ML-r2SCAN with HSE06's shift predicts that tantalum titanium germanium niobium oxide glass (Ta₀.₆₆Ti₀.₁₄Ge₀.₁₅Nb₀.₀₅O₂.₃₅₅) (remark: a learned potential made the glass; this method failed a lab check) has an estimated Tauc band gap of 4.5 eV.

ML-r2SCAN with HSE06's shift gives bismuth zirconium aluminum oxide glass (Bi₀.₄₇Zr₀.₃₈Al₀.₁₅O₁.₆₉) (remark: a learned potential made the glass; this method failed a lab check) an estimated Tauc band gap of 3.6 eV.

ML-r2SCAN with HSE06's shift predicts that amorphous In40Se60 (remark: a learned potential made the glass; this method failed a lab check) has an estimated Tauc band gap of 1.3 eV.

ML-r2SCAN with HSE06's shift predicts that gallium hafnium oxide glass (Ga₀.₅₃Hf₀.₄₇O₁.₇₃₅) (remark: a learned potential made the glass; this method failed a lab check) has an estimated Tauc band gap of 4.7 eV.

ML-r2SCAN with HSE06's shift gives Sb-Ge-Se glass (35 at.% Ge and 28 at.% Se, balance Sb) (remark: a learned potential made the glass; this method failed a lab check) an estimated Tauc band gap of 0.3 eV.

ML-r2SCAN with HSE06's shift gives Te-Sb-Ga-Se glass (28 at.% Sb, 20 at.% Ga and 17 at.% Se, balance Te) (remark: a learned potential made the glass; this method failed a lab check) an estimated Tauc band gap of 0.8 eV.

ML-r2SCAN with HSE06's shift gives Te-B-Ge glass (17 at.% B and 6 at.% Ge, balance Te) (remark: a learned potential made the glass; this method failed a lab check) an estimated Tauc band gap of 0.8 eV.

ML-r2SCAN with HSE06's shift gives silicon potassium phosphorus sodium oxide glass (Si₀.₅₄K₀.₃P₀.₁₂Na₀.₀₄O₁.₅₅) (remark: a learned potential made the glass; this method failed a lab check) an estimated Tauc band gap of 6.3 eV.

ML-r2SCAN with HSE06's shift gives W-Bi-Se glass (35 at.% Bi and 24 at.% Se, balance W) (remark: a learned potential made the glass; this method failed a lab check) an estimated Tauc band gap of 1.5 eV.

ML-r2SCAN with HSE06's shift predicts that aluminum silicon titanium oxide glass (Al₀.₆₄Si₀.₂Ti₀.₁₆O₁.₆₈) (remark: a learned potential made the glass; this method failed a lab check) has an estimated Tauc band gap of 4.4 eV.

ML-r2SCAN with HSE06's shift predicts that Y-Ge-O glass (cation ratio Y:Ge = 89:11) (remark: a learned potential made the glass; this method failed a lab check) has an estimated Tauc band gap of 5.1 eV.

ML-r2SCAN with HSE06's shift gives Ta-Al-Si-O glass (cation ratio Ta:Al:Si = 77:19:4) (remark: a learned potential made the glass; this method failed a lab check) an estimated Tauc band gap of 4.8 eV.

ML-r2SCAN with HSE06's shift predicts that Y-Lu-Ba-O glass (cation ratio Y:Lu:Ba = 86:7:7) (remark: a learned potential made the glass; this method failed a lab check) has an estimated Tauc band gap of 5.0 eV.

ML-r2SCAN with HSE06's shift predicts that zirconium yttrium tantalum oxide glass (Zr₀.₅Y₀.₄₄Ta₀.₀₆O₁.₈₁) (remark: a learned potential made the glass; this method failed a lab check) has an estimated Tauc band gap of 5.1 eV.

ML-r2SCAN with HSE06's shift gives amorphous Hf59W41 oxide (remark: a learned potential made the glass; this method failed a lab check) an estimated Tauc band gap of 4.2 eV.

ML-r2SCAN with HSE06's shift predicts that silicon boron phosphorus oxide glass (Si₀.₆₃B₀.₃₁P₀.₀₆O₁.₈₇₅) (remark: a learned potential made the glass; this method failed a lab check) has an estimated Tauc band gap of 8.1 eV.

ML-r2SCAN with HSE06's shift predicts that tantalum zirconium gallium oxide glass (Ta₀.₆₇Zr₀.₂₃Ga₀.₁O₂.₂₈₅) (remark: a learned potential made the glass; this method failed a lab check) has an estimated Tauc band gap of 4.8 eV.

ML-r2SCAN with HSE06's shift gives Si-In-O glass (cation ratio Si:In = 82:18) (remark: a learned potential made the glass; this method failed a lab check) an estimated Tauc band gap of 4.8 eV.

ML-r2SCAN with HSE06's shift predicts that amorphous Ag43Si32Al25 oxide (remark: a learned potential made the glass; this method failed a lab check) has an estimated Tauc band gap of 3.5 eV.

ML-r2SCAN with HSE06's shift gives amorphous Si67Mg28Y5 oxynitride with 30% N (remark: a learned potential made the glass; this method failed a lab check) an estimated Tauc band gap of 5.3 eV.

ML-r2SCAN with HSE06's shift predicts that Si₂₃.₉W₈O₆₀.₆N₇.₅ glass (remark: a learned potential made the glass; this method failed a lab check) has an estimated Tauc band gap of 4.1 eV.

ML-r2SCAN with HSE06's shift predicts that Si₂₁.₄La₁₀.₉B₈.₁O₃₆.₄N₂₃.₃ glass (remark: a learned potential made the glass; this method failed a lab check) has an estimated Tauc band gap of 4.7 eV.

ML-r2SCAN with HSE06's shift gives (La₀.₅₅Bi₀.₄₅)₂O₃ glass (remark: a learned potential made the glass; this method failed a lab check) an estimated Tauc band gap of 3.3 eV.

ML-r2SCAN with HSE06's shift gives Al₁₇.₉Si₁₁.₇Zr₄.₇La₄.₇O₅₀.₁N₁₁ glass (remark: a learned potential made the glass; this method failed a lab check) an estimated Tauc band gap of 4.7 eV.

ML-r2SCAN with HSE06's shift gives Sb-Te-Si glass (43 at.% Te and 13 at.% Si, balance Sb) (remark: a learned potential made the glass; this method failed a lab check) an estimated Tauc band gap of 0.6 eV.

ML-r2SCAN with HSE06's shift gives amorphous Al36Hf34Y30 oxide (remark: a learned potential made the glass; this method failed a lab check) an estimated Tauc band gap of 5.7 eV.

ML-r2SCAN with HSE06's shift predicts that amorphous Ge29Pb63Se8 (remark: a learned potential made the glass; this method failed a lab check) has an estimated Tauc band gap of 0.8 eV.

ML-r2SCAN with HSE06's shift predicts that tin niobium titanium bismuth oxide glass (Sn₀.₇Nb₀.₂₃Ti₀.₀₅Bi₀.₀₂O₂.₁₀₅) (remark: a learned potential made the glass; this method failed a lab check) has an estimated Tauc band gap of 3.4 eV.

ML-r2SCAN with HSE06's shift predicts that amorphous Sn15In57Se28 (remark: a learned potential made the glass; this method failed a lab check) has an estimated Tauc band gap of 0.3 eV.

ML-r2SCAN with HSE06's shift gives amorphous As36La9Zr55 (remark: a learned potential made the glass; this method failed a lab check) an estimated Tauc band gap of 2.8 eV.

ML-r2SCAN with HSE06's shift gives Si₂₄.₆Al₇.₇Te₄.₄O₅₀.₆N₁₂.₇ glass (remark: a learned potential made the glass; this method failed a lab check) an estimated Tauc band gap of 4.4 eV.

ML-r2SCAN with HSE06's shift predicts that Se-Te-Ag glass (12 at.% Te and 11 at.% Ag, balance Se) (remark: a learned potential made the glass; this method failed a lab check) has an estimated Tauc band gap of 0.8 eV.